Machine-learning estimates, not calculations

Q: What does estimated r2SCAN+rVV10 give for rhombohedral HgIn(01-12) on a cubic V(110) substrate?
A: The work of separation per unit area is 2.8 J/m².